Calculated results with some random noise added

germanium, substitutional Se on the Ge sublattice diffusing with a Ge vacancy in the -2 charge state by approximate HSE06 => migration barrier (in all three dimensions) 1.72 eV